ML-r²SCAN gives a-SiO₂/(U,Na)Ox/a-HfO₂ (U:Na = 50:50 in the interlayer) (remark: a learned potential made the glass; this method failed a lab check; the HfO2 is largely crystalline) a Vt shift of -0.828 V.
ML-r²SCAN gives a-SiO₂/(Sm,Sc)Ox/a-HfO₂ (Sm:Sc = 50:50 in the interlayer) (remark: a learned potential made the glass; this method failed a lab check; the HfO2 is largely crystalline) a Vt shift of -0.330 V.
ML-r²SCAN predicts that a-SiO₂/(Y,Pr)Ox/a-HfO₂ (Y:Pr = 75:25 in the interlayer) (remark: a learned potential made the glass; this method failed a lab check; the HfO2 is largely crystalline) has a Vt shift of -0.457 V.
ML-r²SCAN predicts that a-SiO₂/(Na,Pr)Ox/a-HfO₂ (Na:Pr = 75:25 in the interlayer) (remark: a learned potential made the glass; this method failed a lab check; the HfO2 is largely crystalline) has a Vt shift of -1.386 V.
ML-r²SCAN gives a-SiO₂/(Ti,In)Ox/a-HfO₂ (Ti:In = 75:25 in the interlayer) (remark: a learned potential made the glass; this method failed a lab check; the HfO2 is largely crystalline) a Vt shift of -0.088 V.
ML-r²SCAN predicts that amorphous SiO2/HfO2 with an oxide layer of 75% Gd and 25% Au (remark: a learned potential made the glass; this method failed a lab check; the HfO2 is largely crystalline) has a Vt shift of -0.605 V.
ML-r²SCAN predicts that amorphous SiO2/HfO2 with an oxide layer of 75% W and 25% Nb (remark: a learned potential made the glass; this method failed a lab check; the HfO2 is largely crystalline) has a Vt shift of -0.204 V.
ML-r²SCAN gives a-SiO₂/(Al,Lu)Ox/a-HfO₂ (Al:Lu = 50:50 in the interlayer) (remark: a learned potential made the glass; this method failed a lab check; the HfO2 is largely crystalline) a Vt shift of -0.091 V.